# Surrogate-model predictions for materials that may not exist (not calculations)

We ran ML-r2SCAN+U and HSE06 on BaCa3Mn2O8 (P4mm) and found that its maximum energy harvesting figure of merit is 0.43 GPa.